Machine-learning estimates, not calculations

crystal	functional	remark	work of separation W_sep [J m⁻²]
Sc(0001) on WO2(100)	ML-predicted r²SCAN+rVV10	this method has passed no lab check, and failed one on pairs that react	3.3
cubic Co2MnAl(110)/orthorhombic NiGe(101)	ML-predicted r²SCAN+rVV10	-	3.4